Machine-learning estimates, not calculations

Compound & Theory & Remark & Work of separation [J/m²] \\
\hline
HfSiO4(101) (zircon type) covered by Hf(0001) & ML-estimated r2SCAN+rVV10 & this method failed a lab check: a work of adhesion's change between two substrates & 1.97 \\
R3m InSe(0001) on Fm-3m K2PtCl6(111) & ML-estimated r2SCAN+rVV10 & - & 0.24 \\
P63/m Ti3Se4(10-10) on Pm-3m YAg(110) & ML-estimated r2SCAN+rVV10 & - & 1.98 \\
ThTe(111) (Pm-3m)/LaCuOSe(101) (P4/nmm) interface & ML-estimated r2SCAN+rVV10 & this method failed a lab check: work of separation & 1.49 \\